Compound & Space group & System & Functional & Formation energy [eV] \\
\hline
VSbO5 & P-1 & neutral O vacancy, O-rich & ML-DFT-r2SCAN & 2.51 \\
Ta2FeNi2B5 & I41/amd & neutral B vacancy, B-rich & ML-DFT-r2SCAN & 1.03 \\
lutetium pyrosilicate (Lu$_{2}$Si$_{2}$O$_{7}$) & Fd-3m, No. 227 & neutral missing oxygen atom (v$_{\mathrm{O}}$), O-rich & ML-DFT-r2SCAN & 6.70 \\
HfTaW$_{2}$C$_{4}$ (hafnium tantalum tungsten carbide) & P-3m1, No. 164 & neutral missing carbon atom (v$_{\mathrm{C}}$), C-rich & ML-DFT-r2SCAN & -0.04 \\
Y2AgGe3 & Fmmm & neutral Y vacancy, Y-rich & ML-DFT-r2SCAN & 3.03 \\
HfBeB$_{4}$ (hafnium beryllium boride) & Cmmm, No. 65 & neutral missing beryllium atom (v$_{\mathrm{Be}}$), Be-rich & ML-DFT-r2SCAN & 0.07 \\
La$_{2}$FeSi$_{3}$ (lanthanum iron silicide) & P6/mmm, No. 191 & neutral missing lanthanum atom (v$_{\mathrm{La}}$), La-rich & ML-DFT-r2SCAN & 4.34 \\
Ba$_{2}$ZrNi$_{6}$ intermetallic & P4$_{1}$32, No. 213 & neutral missing nickel atom (v$_{\mathrm{Ni}}$), Ni-rich & ML-DFT-r2SCAN & 0.48 \\
barium orthostannate (Ba$_{2}$SnO$_{4}$) & I4/mmm, No. 139 & neutral missing oxygen atom (v$_{\mathrm{O}}$), O-rich & ML-DFT-HSE06 & 4.55 \\
SnMo$_{3}$WO$_{10}$ (tin molybdenum tungsten oxide) & Ibam, No. 72 & neutral missing molybdenum atom (v$_{\mathrm{Mo}}$), Mo-rich & ML-DFT-r2SCAN & 3.17 \\
C7H5MnNO5 & P21/c & neutral N vacancy, N-rich & ML-r2SCAN+rVV10 & 1.94 \\
CeMn₂Ge₂ & #139 & point defect V_Mn⁰, Mn-rich & ML-DFT-r2SCAN & 1.31 \\
La4Se3 & R-3m & neutral Se vacancy, Se-rich & ML-DFT-r2SCAN & 4.93 \\
Tl2PdO4 & Cmce & neutral O vacancy, O-rich & ML-DFT-r2SCAN & 1.30 \\
BaIrSn$_{2}$Ga intermetallic & I4mm, No. 107 & neutral missing barium atom (v$_{\mathrm{Ba}}$), Ba-rich & ML-DFT-r2SCAN & 3.64 \\
SrLaScZn2N4 & C2/c & neutral N vacancy, N-rich & ML-r2SCAN+rVV10 & 2.61 \\
Ba$_{7}$Bi$_{8}$O$_{24}$ (barium bismuth oxide) & I-4, No. 82 & neutral missing oxygen atom (v$_{\mathrm{O}}$), O-rich & ML-DFT-r2SCAN & 0.83 \\
SrTiSi$_{3}$O$_{9}$ & P-6c2, No. 188 & neutral missing silicon atom (v$_{\mathrm{Si}}$), Si-rich & ML-DFT-r2SCAN & 13.02 \\
HfCu$_{4}$Ag intermetallic & F-43m, No. 216 & neutral missing copper atom (v$_{\mathrm{Cu}}$), Cu-rich & ML-DFT-r2SCAN & 1.26 \\
Co$_{2}$V$_{9}$ intermetallic & P2/c, No. 13 & neutral missing vanadium atom (Va$_{\mathrm{V}}$), V-rich & ML-DFT-r2SCAN & 2.53 \\
KLiThS$_{3}$ (potassium lithium thorium sulfide) & Cmcm, No. 63 & neutral missing sulfur atom (v$_{\mathrm{S}}$), S-rich & ML-DFT-r2SCAN & 4.80 \\
Se$_{31}$Si$_{12}$ & P321, No. 150 & neutral missing selenium atom (v$_{\mathrm{Se}}$), Se-rich & ML-DFT-r2SCAN & 0.62 \\
Sr3SnO & Pm-3m & neutral O vacancy, O-rich & ML-r2SCAN+rVV10 & 7.13 \\
(N$_{2}$)(N$_{2}$O$_{4}$) & P4$_{2}$/mnm, No. 136 & neutral missing nitrogen atom (v$_{\mathrm{N}}$), N-rich & ML-DFT-r2SCAN & 0.91 \\